# Estimates from a network trained on simulations (not first-principles results)

compound; space group; method; absorptive part of the interband relative permittivity at 1 eV
YFeZn; Cmcm; ML-r2SCAN; 34.3
TiV2Mn; Immm; ML-r2SCAN; 30.1
Hf8NiPd2Ru; Pmm2; ML-r2SCAN; 35.6
Lu5Ga3Ge5Rh4; P63/mcm; ML-r2SCAN+rVV10; 24.6
MgTi3Cu4; I4/mmm; ML-r2SCAN; 30.8
V4Mn2O; Fd-3m; ML-r2SCAN; 39.4
Pt5AgBe; P4/mmm; ML-r2SCAN; 45.6
CaYTe6; P4/mmm; ML-r2SCAN; 12.4
ZrTi5Fe6; P4/mmm; ML-r2SCAN; 21.6
CaCuZnGa2; I-4m2; ML-r2SCAN; 16.8
BaIr2In2; C2/m; ML-r2SCAN; 30.4
BaCuI2Cl4; Pm; ML-r2SCAN; 2.11